Surrogate-model predictions

film of orthorhombic InS(101) on tetragonal AgAlSe2(103); ML-estimated r2SCAN+rVV10; work of interfacial separation: 0.43 J/m²
film of tetragonal Hf3Si2(110) on orthorhombic MoGe2(101); ML-estimated r2SCAN+rVV10; work of interfacial separation: 3.99 J/m²
film of hexagonal ZnO(0001)B on trigonal Pr2O3(0001); ML-estimated r2SCAN+rVV10; work of interfacial separation: 1.87 J/m²
F-43m ScPtSb(110) on I4/mmm Ba2PbO4(001); ML-estimated r2SCAN+rVV10; work of interfacial separation: 1.98 J/m²
film of rhombohedral KYS2(0001) on cubic TbN(100); ML-estimated r2SCAN+rVV10; work of interfacial separation: 0.24 J/m²
Pm-3m LaAlO3(110) on P-3m1 La2O3(0001); ML-estimated r2SCAN+rVV10; work of interfacial separation: 1.59 J/m²
film of orthorhombic ScGe(010) on cubic LaRh2(110); ML-estimated r2SCAN+rVV10; work of interfacial separation: 2.92 J/m²
film of tetragonal NbAs(101) on cubic ZnTe(110); ML-estimated r2SCAN+rVV10 (remark: this method failed a lab check: work of separation); work of interfacial separation: 1.34 J/m²
film of cubic LaZn(110) on cubic YH2(111); ML-estimated r2SCAN+rVV10; work of interfacial separation: 1.28 J/m²
film of hexagonal Os(10-10) on orthorhombic ScGe(111); ML-estimated r2SCAN+rVV10; work of interfacial separation: 3.74 J/m²
film of cubic BaO(100) on rhombohedral CaGa2As2(10-14); ML-estimated r2SCAN+rVV10; work of interfacial separation: 0.93 J/m²
film of tetragonal Ba2Nb5O9(001) on cubic YPt3(111); ML-estimated r2SCAN+rVV10; work of interfacial separation: 1.82 J/m²
P63/mmc PdTe(10-10) on Im-3m Na(110); ML-estimated r2SCAN+rVV10; work of interfacial separation: 1.45 J/m²
Fm-3m Cu(111) on R-3m Bi2Te2Se(0001); ML-estimated r2SCAN+rVV10 (remark: this method failed a lab check: work of separation); work of interfacial separation: 0.99 J/m²
film of cubic GaAs(100) on cubic VFeSb(100); ML-estimated r2SCAN+rVV10; work of interfacial separation: 2.47 J/m²
film of cubic Cu(111) on orthorhombic VB(010); ML-estimated r2SCAN+rVV10; work of interfacial separation: 3.77 J/m²